Surrogate-model predictions

{"formula": "wurtzite ZnO", "case": "Ga_Zn-Co_i complex", "xc": "ML-estimated HSE06", "remark": "shallow levels aren't counted", "+3/+2 ionization level above the VBM [eV]": 0.74}